Zn₅Te₄As₂P₁₀ (R3̄) by ML-r2SCAN meta-GGA → maximum phonon wavenumber 417 1/cm
MoRuGaO₆ (P1) by ML-r2SCAN+U → maximum phonon wavenumber 795 1/cm
nickel ditelluride (NiTe₂) (P3̄m1) by ML-r2SCAN+rVV10 → maximum phonon wavenumber 221 1/cm
SrSeO4 (I41/a) by ML-r2SCAN meta-GGA → maximum phonon wavenumber 921 1/cm